According to ML-r2SCAN+U, the (0001) surface of PrCrTeO6 (space group P-31c) (remark: 4f levels left out) has an ionization potential of 3.79 eV. According to ML-DFT-r2SCAN, the (100) surface of LiAgV2Cl6 (space group Pa-3) has an ionization potential of 5.29 eV. At the ML-DFT-r2SCAN level, orthorhombic Bi3AlO6(110) (space group Cmc21) shows an ionization potential of 5.58 eV. At the ML-r2SCAN+rVV10 level, the (100) surface of Am2OF4 (space group P-1) shows an ionization potential of 5.00 eV. At the ML-DFT-r2SCAN level, tetragonal Be4O7(100) (space group P42/m) shows an ionization potential of 6.80 eV. At the ML-DFT-r2SCAN level, orthorhombic LiB2C5Al(001) (space group Pnma) shows an ionization potential of 3.46 eV. According to ML-DFT-r2SCAN, cubic Ga12GeO20(310) (space group I23) has an ionization potential of 7.01 eV. At the ML-DFT-r2SCAN level, the (001) surface of CsVSe2 (space group P-1) shows an ionization potential of 3.02 eV.